Calculated results with some random noise added

approximate HSE06 run on cubic Y2O3 (Ia-3), N on O's site finished: E(2+/0) - E_VBM = 1.68 eV
approximate HSE06 run on baddeleyite-type HfO2, Mg–Mg defect pair (MgHf–MgHf) finished: binding energy of the complex (Mg_Hf[2-] + Mg_Hf[0] ⇌ (Mg_Hf-Mg_Hf)[2-], positive = bound) = 0.97 eV
approximate r2SCAN run on diamond-cubic C, diffusion of interstitial Zn, neutral (remark: At the lowest form the closed shell isn't the lowest electronic state; In r2SCAN, at the lowest form, the triplet lies only -0.04 eV from the closed shell before it relaxes, and no path was calculated in it) finished: migration energy along [1 0 -1] = 2.15 eV
approximate HSE06 run on beta-Si3N4, Al–C defect pair (AlSi–CSi) finished: binding energy of the complex (Al_Si[-] + C_Si[-] ⇌ (Al_Si-C_Si)[2-], positive = bound) = -0.53 eV
approximate HSE06 run on In2O3 (Ia-3), B migration by the vacancy mechanism, bixbyite, on In's site, paired with a vacancy of In, charge -3 finished: three-dimensional migration energy = 2.2 eV
approximate HSE06 run on zircon (ZrSiO4), Al–H defect pair (Al_Si–H_i) finished: E_CBM - E(+/0) = 6.39 eV
approximate r2SCAN run on wurtzite BeO, diffusion of interstitial P, +5 charge state (remark: In r2SCAN another form that isn't compact lies up to 0.1 eV below the one that the barrier counts from) finished: migration barrier within the (0 0 1) plane = 3.8 eV
approximate HSE06 run on rutile TiO2 (P42/mnm), Ga on Ti's site next to a vacancy of O (remark: sensitive to the host's soft mode) finished: E(+/0) - E_VBM = 2.62 eV
approximate HSE06 run on monoclinic ZrO2, Cl–Mg defect pair (ClO–MgZr) finished: E(-/2-) - E_VBM = 5.22 eV
approximate HSE06 run on GaAs, C–Cu defect pair (CAs–CuGa) (remark: C_As–Cu_Ga(0) may not be converged) finished: binding energy of the complex (neutral pair from neutral constituents, positive = bound) = -0.37 eV
approximate r2SCAN run on ZnTe, diffusion of interstitial K, +1 charge state (remark: The lowest form's or the saddle's largest moves, in the smaller cell and then in HSE06, add up to over 0.8 Å, so HSE06's value is less sure) finished: three-dimensional migration energy = 1 eV
approximate HSE06 run on diamond cubic Si (Fd-3m), Ga on Si's site next to interstitial H finished: binding energy of the complex (Ga_Si[-] + H_i[+] ⇌ (Ga_Si-H_i)[0], positive = bound) = 0.95 eV